Machine-learning estimates, not calculations

Compound & Functional & Remark & Work of interfacial separation [J m⁻²] \\
\hline
hexagonal Zr(10-10)/tetragonal BaHI(001) & surrogate r2SCAN+rVV10 & this method failed a lab check: work of separation & 0.73 \\
Pm-3m VIr3(110) on Cmcm TiSi2(021) & surrogate r2SCAN+rVV10 & - & 5.25 \\